# A fitted model's guesses (not simulated directly)

| crystal | symmetry | functional | shear modulus of elasticity [GPa] |
|---|---|---|---|
| GaMnRbF₆ | Pnma | ML-r²SCAN | 24.8 |